Estimated by a model fitted to DFT

crystal	method	remark	ideal work of separation [J/m2]
wurtzite CuI(10$\bar{1}$0) deposited on cubic CdS(111)B	ML-predicted r2SCAN+rVV10	-	0.33
LaMg$_{3}$(111) deposited on MgPd(100)	ML-predicted r2SCAN+rVV10	-	3.13
PtCoO$_{2}$(01$\bar{1}$2)/Ce(001) interface	ML-predicted r2SCAN+rVV10	this method has passed no lab check, and failed one on pairs that react	3.92
hexagonal NbN(10$\bar{1}$1) deposited on TiN(100)	ML-predicted r2SCAN+rVV10	-	2.48
P-3m1 Sb2Te(0001) on P63/mmc Ti2AlN(0001)	ML-predicted r2SCAN+rVV10	-	2.56
TlBr(100) deposited on CaF$_{2}$(110)	ML-predicted r2SCAN+rVV10	-	0.33
I-42m Cu2ZnGeSe4(101) on P63mc CuI(11-20)	ML-predicted r2SCAN+rVV10	-	0.41
ScRh$_{3}$(100) deposited on ZrH$_{2}$(101)	ML-predicted r2SCAN+rVV10	-	3.83
Nb$_{5}$Te$_{4}$(110) deposited on ZrS$_{2}$(0001)	ML-predicted r2SCAN+rVV10	this method failed a lab check: work of separation	0.38
Ba$_{2}$NF(01$\bar{1}$2) deposited on Ca$_{3}$SiO(110)	ML-predicted r2SCAN+rVV10	-	1.13
V$_{2}$AlC(0001) deposited on KSmS$_{2}$(0001)	ML-predicted r2SCAN+rVV10	this method failed a lab check: work of separation	0.44
P63/mmc V2AlC(0001) on Pnna BiTaO4(010)	ML-predicted r2SCAN+rVV10	this method failed a lab check: work of separation	2.05
RbDyS$_{2}$(0001) deposited on K$_{2}$PtS$_{2}$(011)	ML-predicted r2SCAN+rVV10	-	0.48
MoP(0001) deposited on MgAu(100)	ML-predicted r2SCAN+rVV10	-	3.05
HfS$_{2}$(0001) deposited on hexagonal ZnS(0001)A [4H polytype]	ML-predicted r2SCAN+rVV10	-	0.35
Sc$_{3}$InN(100) deposited on Cr$_{3}$Si(100)	ML-predicted r2SCAN+rVV10	-	4.22